Surrogate-model predictions

compound  method  work of separation [J/m²]
Pd₂Si(11-21) deposited on Pt₂Ge(11-21)  surrogate r2SCAN+rVV10  3.28